At the ML-r2SCAN level, MgLi2SrAs2O8 (Pmm2) shows a ΔH_f of -2.2 eV/atom. At the ML-r2SCAN level, amorphous Fe92B8 (remark: a learned potential made the glass; the modulus is about 15% above a fully relaxed glass's) shows a Young's modulus (Y) of 151 GPa. According to ML-r2SCAN+rVV10, WYN2 (R-3m) has a ΔH_f of -1.0 eV/atom. At the ML-r2SCAN level, a Ti3AlC2/Ga2AsP(110) Schottky contact shows a specific interfacial energy of -0.8 J/m^2. At the ML-r2SCAN level, amorphous Se72Ta28 oxynitride with 29% N (remark: a learned potential made the glass) shows a predicted gap with tail states of 2.2 eV. At the ML-r2SCAN level, NbRhO4 (I41md) shows a hole eff. mass of 2.0 m₀. According to ML-r2SCAN on a learned potential's paths, F vacancy hopping in magnesium fluoride (I41/amd) (ion charge: -1, path: the easiest) has a migration energy ΔE_m of 0.3 eV. At the ML-HSE06 with spin–orbit coupling level, the InP1−xSbx (x = 0.0625)–In0.25Ga0.75As0.25Sb0.75 heterointerface on InP(001) (remark: this method failed a lab check) shows a conduction band offset E_c(In0.25Ga0.75As0.25Sb0.75) − E_c(InP0.9375Sb0.0625) of 0.3 eV. At the ML model of a dielectric-dependent hybrid with spin–orbit coupling level, β-In0.25Ga1.75O3/β-Al0.25In0.25Ga1.5O3 on β-AlIn0.25Ga0.75O3(−201) (remark: this method failed a lab check) shows a conduction band offset E_c(β-Al0.25In0.25Ga1.5O3) − E_c(β-In0.25Ga1.75O3) of 0.2 eV. At the ML-r2SCAN+rVV10 level, PtS2 monolayer in contact with As(0001) shows a work of adhesion W_adh for rigid separation of 0.3 J/m^2. According to ML-r2SCAN, ClZr10O4N8 (P21/m) has a shear modulus G of 54 GPa. At the ML-r2SCAN+rVV10 level, orthorhombic LaRh(010) on top of tetragonal Sn(100) (remark: this method failed a lab check) shows an ideal work of separation of 1.8 J/m^2. At the ML-HSE06 level, a F vacancy defect in AlScF4 (C2/c) (remark: further charges may be stable) shows a (0/+) charge transition level above the VBM of 1.1 eV. At the ML-r2SCAN+rVV10 level, Na16Ti2Fe3P20 (P1) (at 300 K) shows an isotopically pure κ_ph of 1.0 W/mK. At the ML-HSE06 level, barium orthosilicate (Pnma) shows an electronic dielectric constant of 3.2. According to ML-r2SCAN, averaged at 300 K, over all directions, potassium neodymium tungstate (C2/m) has an average hole effective mass of 4 m₀. According to ML-r2SCAN, Au and Cu on each other's sites in CuAu6Zn2 (P42/mnm) (charge: 0) has a close anti-site pair energy of 0.1 eV. According to ML-r2SCAN, the (221) surface of AlTa3N4 (Pm-3m) has an E_surf of 0.9 J/m^2. At the ML-r2SCAN level, Ni2InSc2Mg (P4/mmm) shows a bulk modulus K of 85 GPa. At the ML-r2SCAN with HSE06's shift level, amorphous Ag–Ta–Ge–Si (34 at.% Ag, 20 at.% Ta, 20 at.% Ge and 26 at.% Si) (remark: a learned potential made the glass; this method failed a lab check) shows a predicted optical gap E_opt from Tauc extrapolation of 1.8 eV. At the ML-r2SCAN level, an Yb/GaAs(110) Schottky contact shows a specific interfacial energy of -2.6 J/m^2. At the ML-r2SCAN+U+rVV10 level, PuYRb2O6 (Fm-3m) (absolute temperature 300 K) shows an isotopically pure κ_ph of 7 W/mK. According to ML-r2SCAN, the (201) facet of Sn2HgTa5 (P4/mmm) has an E_surf of 1.8 J/m^2. According to ML-PBEsol, WTa2C2 (I4/mmm) has a predicted band gap of 0.0 eV.